{"compound": "CsDyMgSe3", "space_group": "Cmcm", "system": "(110) surface", "method": "an ML model of the study of adsorption in HSE06 (starting from r²SCAN's structures)", "S adsorption energy (HSE06) [eV]": 0.36}